Estimates from a network trained on simulations for materials that may not exist (not calculations):

formula, symmetry, method, estimated bandgap energy [eV]
triclinic Ca1 Ga3 Mg1 O9 Ti2, "P-1, triclinic", ML-G0W0 with spin-orbit coupling, 2.1
tetragonal Ca1 Cl4 Mg1, "P4/mmm, tetragonal", ML-GW (G0W0@r²SCAN), 8.1
monoclinic C9H17NO4, "P2_1, monoclinic", ML-HSE06, 6.6
orthorhombic Cd1 Ga2 N4 Si1, "Pmn2_1, orthorhombic", ML-HSE06, 3.1
tetragonal O6 Pt1 S1 Zn1, "P4_2nm, tetragonal", ML-HSE06, 2.5
Zr2S3, Cc, ML-HSE06, 0.0
monoclinic I2 Ni1 O6, "P2, monoclinic", ML-HSE06, 4.3
monoclinic Cu1 O6 Pt1 Sr2, "P2_1/c, monoclinic", ML-HSE06, 0.2
AlMgVF7, P21/c, ML-HSE06, 4.3
rhombohedral ordered In0.5Ga1.5O3, "R-3, rhombohedral", ML-HSE06, 3.8
orthorhombic La1 O19 Sb7, "Amm2, orthorhombic", ML-HSE06, 2.7
orthorhombic ordered CsSe0.5S0.5, "Fmmm, orthorhombic", ML-HSE06, 2.4